Machine-learning estimates, not calculations

monoclinic HfO2, complex of substitutional boron on the hafnium sublattice and a Ba_Hf substitution
functional: ML-predicted HSE06
binding energy with pair and constituents neutral: 2.32 eV

diamond cubic Si (Fd-3m), complex of a fluorine interstitial and an extra, interstitial potassium atom
functional: ML-estimated HSE06
energy gain upon F_i(+1) + K_i(+1) → F_i–K_i(+2): -0.08 eV

monoclinic ZrO2, Ti(i) [+3]
functional: ML-estimated r2SCAN
diffusion barrier: 2.43 eV

wurtzite AlN (P63mc), Ca substituting for Al adjacent to Ag occupying one Al site
functional: surrogate HSE06
binding energy (positive if they attract) (Ag_Al(0) + Ca_Al(+1) → Ag_Al–Ca_Al(+1)): 0.59 eV

monoclinic Ga2O3, complex of substitutional B on the Ga site and Be at an interstitial site at nearest-neighbour separation
functional: ML-estimated HSE06
binding energy of the pair in charge state 0: 1.02 eV

ZrSiO4 (I41/amd), As on O moving with a neighbouring V_O with charge +1, zircon-type
functional: estimated r2SCAN
migration barrier: 2.69 eV

hexagonal La2O3, substitutional Hf on the La site with Hf occupying one La site as its nearest neighbour
functional: estimated HSE06
binding energy for all-neutral constituents: 0.53 eV

wurtzite GaN (P63mc), extra C atom between lattice sites as a nearest neighbour of interstitial C
functional: ML-HSE06
binding energy evaluated at the valence band's top: -0.22 eV

zinc-blende GaAs, S_As-Li_i pair
functional: ML-HSE06
remark: shallow levels aren't counted
(+2/0) level measured from the valence band maximum: 1.14 eV

cubic InP (F-43m), interstitial Cr in the first coordination shell of the F_P substitutional defect
functional: ML-predicted HSE06
binding energy for E_F pinned at the conduction band's bottom: 0.99 eV

zincite (ZnO), Li_i defect adjacent to Nb occupying one Zn site
functional: estimated HSE06
remark: shallow levels aren't counted
ε(+3/+2) above the valence band maximum: 1.54 eV

wurtzite BeO, F_O substitutional defect with one N atom in an interstitial position as its nearest neighbour
functional: ML-predicted HSE06
defect-pair binding energy for F_O(+1) + N_i(-3) → F_O–N_i(-2): 4.7 eV